FeCr2Nb3Pa2O16 in Pba2
functional: ML-r²SCAN+U
electron band mass: 7 m_e

KCdP in P63/mmc, Mg on K's site
functional: ML-HSE06
remark: further charges may be stable
acceptor ionization energy (0/-1): 1.2 eV

C in Ir at 600 K
functional: ML-r2SCAN
free energy of grain boundary segregation: -1.2 eV

GeSn (12.5% Sn)/SiGe (71.875% Ge) heterojunction grown on Si0.3125Ge0.6875(001)
functional: ML-HSE06 + SOC
remark: this method failed a lab check
valence-band edge of Ge0.875Sn0.125 above that of Si0.28125Ge0.71875: 0.6 eV